P21/m ZrS3(001) on R-3m BaNiF6(10-10) was studied in ML-r2SCAN+rVV10 with HSE06 band edges, where its conduction-band edge of ZrS3 above that of BaNiF6 equals 1.06 eV. P63mc PbI2(0001) on Fm-3m LiI(110) was studied in ML-r2SCAN+rVV10 with HSE06 band edges, where its conduction-band edge of PbI2 above that of LiI equals -3.13 eV. intermetallic LiPd3 (No. 194) was studied in ML-r2SCAN, where its DOS at E_F with SOC equals 0.89 per eV per atom. C4F5BrN2O (No. 29) was studied in ML-r2SCAN+rVV10, where its hole mass parallel to the c-axis equals 11.4 mₑ. intermetallic MnCo12Al (No. 148) was studied in ML-r2SCAN+rVV10, where its bulk modulus (K) equals 188 GPa. the yttrium nickel tin sulfide Y2NiSnS6 (No. 26) was studied in ML-r2SCAN+rVV10, where its magnetisation μ_0M equals 0.002 T. Within ML-r2SCAN+rVV10, a film of scheelite-type CaWO4(112) on tetragonal Ba2TiSi2O8(100) is found to have an interface dipole (ID) of 1.08 eV. the strontium zinc molybdenum oxide Sr2ZnMoO6 (No. 225) was studied in ML-r2SCAN, where its cohesive energy per atom equals 5.37 eV atom⁻¹.